Estimated by a model fitted to DFT

| Compound | Theory | Remark | Work of separation [J m⁻²] |
|---|---|---|---|
| AlP(110)/Gd3NbO7(100) interface | ML-predicted r²SCAN+rVV10 | - | 1.46 |
| TiPtGe(110)/ZrSiO4(100) interface | ML-predicted r²SCAN+rVV10 | - | 1.88 |
| YGa2(0001)/Ta5Si3(211) interface | ML-predicted r²SCAN+rVV10 | - | 2.83 |
| interface between Ir(001) and KTaO3(110) (cubic perovskite structure) | ML-predicted r²SCAN+rVV10 | this method failed a lab check: a work of adhesion's change between two substrates | 1.35 |
| TmTl(100)/ScNbO4(110) interface | ML-predicted r²SCAN+rVV10 | this method failed a lab check: work of separation | 2.3 |
| Ho2O2Se(0001)/GaAsO4(0001) interface | ML-predicted r²SCAN+rVV10 | - | 1.53 |
| Fm-3m HoN(100) on P63mc CdSe(11-20) | ML-predicted r²SCAN+rVV10 | - | 0.55 |
| Pbam Ti9Se2(010) on P63/m Nb3S4(11-20) | ML-predicted r²SCAN+rVV10 | - | 1.63 |
| Ti2AlN(0001)/LaZn5(0001) interface | ML-predicted r²SCAN+rVV10 | - | 3.88 |
| B13C2(0001)/InGaO3(0001) interface | ML-predicted r²SCAN+rVV10 | this method failed a lab check: work of separation | 3.18 |
| Co2FeGa(111)/Fe3Al2Si4(010) interface | ML-predicted r²SCAN+rVV10 | - | 4.69 |
| Cu6Sn5(100)/ZnAl2S4(110) interface | ML-predicted r²SCAN+rVV10 | this method failed a lab check: work of separation | 0.84 |